Task: estimate the ML-r²SCAN result for Ba₄TiO₆ [R-3c].
Answer: electron effective mass 2.30 m_e